- cubic Ge4SeS3 in Pm-3m: ML-r²SCAN ħω_p 1.87 eV
- Si0.58Mg0.36Ta0.06O1.477N0.128 glass: an ML model of a learned potential mass density 2.98 g/cm³
- Sb10As5Se85 glass: ML-r²SCAN+D3 (remark: a learned potential made the glass) predicted energy gap excluding band tails 1.35 eV
- amorphous Ge10Se52S38: ML-r²SCAN with HSE06's shift (remark: a learned potential made the glass; this method failed a lab check) predicted E_Tauc 1.84 eV
- orthorhombic germanium carbide in Immm, (121) slab: ML-r²SCAN+rVV10 WF 4.91 eV
- monolayer SnO on CuZn(110): ML-r²SCAN+rVV10 with HSE06 band edges (remark: this method failed a lab check) Schottky barrier Φn 1.44 eV
- 72SiO2-17CaO-11ZrO2 glass (mol%): ML-r²SCAN+rVV10 (remark: a learned potential made the glass) mass density 2.73 g/cm³
- tetragonal HgBaTe2 in I-42d, (110) slab: ML-r²SCAN ionization potential (IP) 4.88 eV
- HfB2(10-11) (P6/mmm) deposited on C(111) (Fd-3m), fit 4: ML-r²SCAN+rVV10 with HSE06 band edges (remark: this method failed a lab check) Schottky barrier Φn 4.30 eV
- film of Li2PdO2(001) (Immm) on InGaP2(100) (P-4m2) [zincblende (110)]: ML-r²SCAN+rVV10 with HSE06 band edges VBM of Li2PdO2 relative to InGaP2 -0.68 eV
- orthorhombic Pd3PtCo in Amm2, (001) slab: ML-r²SCAN WF 4.97 eV
- monoclinic AgGe2GaTe4 in Cm, (11-1) slab: ML-r²SCAN+rVV10 surface formation energy 0.35 J/m2
- Sb11Se78As11 glass: ML-r²SCAN+rVV10 (remark: a learned potential made the glass) formation energy 0.01 eV/atom
- NaIn7Nb8F48 in R-3: ML-r²SCAN predicted bandgap energy 3.08 eV
- 70.1SiO2-25.3Al2O3-4.5Y2O3 glass (mol%): an ML model of a learned potential mass density 2.61 g/cm³
- solid solution of fluorine in rhodium at a temperature of 400 K: ML-r²SCAN free energy of solute segregation to grain boundaries -1.45 eV